Neural-network predictions for materials that may not exist.

Calculations on amorphous Ge$_{25}$In$_{18}$S$_{57}$ with ML-r²SCAN+rVV10 (remark: a learned potential made the glass) yield a density of 3.92 g/cm³. With ML-r²SCAN, we obtain for the (001) face of W$_2$In (space group P4$_2$/mnm) a work function of 4.18 eV. With ML-r²SCAN, we obtain for the (0001) face of ordered Ba$_{0.75}$Sr$_{2.25}$LuTe$_4$ (space group P-3m1) a work function of 2.93 eV. Calculations on amorphous Si56H24B20 at 1.761 g/cm³ with ML-r²SCAN+rVV10 (remark: a learned potential made the glass) yield a Young's modulus of 62 GPa.